{"compound": "body-centered tetragonal indium", "system": "dilute Si dopant", "method": "ML-r²SCAN", "ΔH_sol (elemental solute reference) [eV]": 1.2}
{"compound": "monoclinic C8H5LiO4", "space_group": "P2_1/c, no. 14", "method": "ML-HSE", "ε_inf": 2.9}